Surrogate-model predictions

β-Co(111)/palladium silicide (101̄0) stack | surrogate r²SCAN+rVV10 | ideal work of separation 3.56 J m⁻²
tantalum diboride (0001)/Co₂FeAl(110) stack | surrogate r²SCAN+rVV10 | ideal work of separation 5.01 J m⁻²
lutetium titanate (110)/cesium hexachloroplatinate (110) stack | surrogate r²SCAN+rVV10 | ideal work of separation 0.37 J m⁻²
Pnma FeB(210) on Ibam SiS2(010) | surrogate r²SCAN+rVV10 (remark: this method failed a lab check: work of separation) | ideal work of separation 0.48 J m⁻²
palladium monogermanide (101)/cubic cadmium sulfide (110) stack | surrogate r²SCAN+rVV10 (remark: this method failed a lab check: work of separation) | ideal work of separation 0.91 J m⁻²
scandium trialuminide (110)/barium magnesium tungstate (111) stack | surrogate r²SCAN+rVV10 (remark: this method failed a lab check: work of separation) | ideal work of separation 1.75 J m⁻²
tantalum digermanide (0001)/SrTl(111) stack | surrogate r²SCAN+rVV10 | ideal work of separation 1.77 J m⁻²
scandium phosphate (100)/Sm₂O₂Te(101) stack | surrogate r²SCAN+rVV10 | ideal work of separation 0.94 J m⁻²
actinium dihydride (111)/cadmium tin phosphide (110) stack | surrogate r²SCAN+rVV10 (remark: this method failed a lab check: work of separation) | ideal work of separation 1.48 J m⁻²
Cu3Au(111) on NbN(001) (rock salt structure) | surrogate r²SCAN+rVV10 (remark: this method has passed no lab check, and failed one on pairs that react) | ideal work of separation 1.9 J m⁻²
SrNbO₃(010)/Ti₃AlC(100) stack | surrogate r²SCAN+rVV10 | ideal work of separation 4.48 J m⁻²
cubic cadmium sulfide (110)/neodymium oxytelluride (103) stack | surrogate r²SCAN+rVV10 | ideal work of separation 0.72 J m⁻²
rock-salt niobium nitride (100)/zinc indium telluride (001) stack | surrogate r²SCAN+rVV10 (remark: this method failed a lab check: work of separation) | ideal work of separation 1.23 J m⁻²
dicobalt boride (110)/lanthanum niobate (010) stack | surrogate r²SCAN+rVV10 (remark: this method failed a lab check: work of separation) | ideal work of separation 1.5 J m⁻²
palladium silicide (101̄0)/barium hydride iodide (001) stack | surrogate r²SCAN+rVV10 (remark: this method failed a lab check: work of separation) | ideal work of separation 0.59 J m⁻²
PdCoO₂(0001)/KYS₂(101̄4) stack | surrogate r²SCAN+rVV10 (remark: this method failed a lab check: work of separation) | ideal work of separation 1.89 J m⁻²